Estimates for ideal, clean interfaces

estimated r2SCAN+rVV10 predicts that Lu(101̄1) grown on LaVO₄(010) (remark: this method failed a lab check: work of separation) has a W_sep of 2.6 J/m².
estimated r2SCAN+rVV10 predicts that Y₃Ge₅(001) grown on Pd(100) has a W_sep of 4.3 J/m².
estimated r2SCAN+rVV10 gives BaNb₄O₆(100) grown on hexagonal NbN(101̄0) a W_sep of 3.9 J/m².
estimated r2SCAN+rVV10 gives Si(100) grown on Cu₃TaSe₄(100) a W_sep of 0.7 J/m².